Predictions of a model fitted to DFT for possibly hypothetical materials (not simulated directly).

Formula & Symmetry & Case & Theory & Remark & Result \\
\hline
KYMg4Se6 & P-3m1 & - & ML-DFT (r2SCAN) & - & average linear thermal expansion coefficient at 300 K 11.5 ppm/°C \\
Pr2WO6 & I4/m & - & ML-r²SCAN+U & - & bulk elastic modulus 128 GPa \\
Y3GeS6 & Cmc21 & - & ML-DFT (r2SCAN) & - & bulk resistivity at room temperature 105 uOhm cm \\
Ga2Rh3Cu & I4/m & - & ML-DFT (r2SCAN) & - & plasma frequency 4.80 eV \\
Li2ThSe3 & P2/m & - & ML-r²SCAN+rVV10 & - & effective mass of electrons 0.71 m_0 \\
(La,Ca)O_x-inserted amorphous SiO2/HfO2 (inserted cations: 75% La, 25% Ca) & - & - & ML-DFT (r2SCAN) & a learned potential made the glass; this method failed a lab check; the HfO2 is largely crystalline & threshold voltage shift -0.736 V \\
Ag3AsSe4 & Pmn21 & Eu-for-Ag substitution (Eu(Ag)) & an ML model of the study of a defect (r²SCAN+rVV10, against HSE06's band edges) & further charges may be stable & mid-gap defect formation energy in the most favourable chemical-potential limit 1.15 eV \\
(11-20) InNiO3 surface & R-3c & - & ML-DFT (r2SCAN) & - & surface energy γ 1.31 J/m² \\
(110) KBaHfSbO6 surface & F-43m & - & ML-DFT (r2SCAN) & - & VBM depth below vacuum 6.26 eV \\
KLaPdS3 & C2/m & - & ML-DFT (r2SCAN) & - & optical permittivity ε_opt 6.31 \\
(B,Ti)O_x-inserted amorphous SiO2/HfO2 (inserted cations: 50% B, 50% Ti) & - & - & ML-DFT (r2SCAN) & a learned potential made the glass; this method failed a lab check; the HfO2 is largely crystalline & threshold voltage shift -0.112 V \\
glassy (In2O3)0.408(MgO)0.451(SnO2)0.141 & - & - & ML-DFT (r2SCAN) & a learned potential made the glass & zero-frequency dielectric constant 14.4 \\
NaCa2In2Ge3HO12 & P6mm & Na vacancy & ML-r²SCAN with HSE06 band edges & further charges may be stable & (−1/0) acceptor level above the valence band 1.32 eV \\
Co8Cu4Pd5Au10 & P-3 & - & ML-DFT (r2SCAN) & - & shear modulus μ 42.5 GPa \\
Ca3TeF3 & R-3 & - & ML-DFT (r2SCAN) & - & m_h* 4.0 m_0 \\
IrTe2/ZnTe(001) & - & - & ML-r²SCAN with HSE06 band edges & this method failed a lab check & n-type Schottky barrier height 1.68 eV \\